Estimates, from a fitted model

ML-estimated high-frequency permittivity
ZnSeS3 is 6.2
Pb0.58Sn0.42Se is 27
rhombohedral Ba2Mg2Co12O22 [R-3m] is 5.6
GaAs0.4Sb0.6 is 13
MgSiSb2 is 10
Cs6Mg3Al2Sb6 is 6.9
Si(SnS2)2 is 7.5
rhombohedral MnIn0.36Sb1.64Te4 [R-3m] is 28